Rough figures, taken from calculations and perturbed at random

When the first-neighbour pair formed by Ti occupying one Hf site and the C-on-O substitution in monoclinic HfO2 is calculated with approximate HSE06, the binding energy for C_O(+2) + Ti_Hf(0) → C_O–Ti_Hf(+2) is 1.84 eV. When the Mg_Zr substitutional defect directly beside Cl substituting for O in monoclinic ZrO2 is calculated with approximate HSE06, the binding energy for Cl_O(0) + Mg_Zr(-2) → Cl_O–Mg_Zr(-2) is 1.65 eV.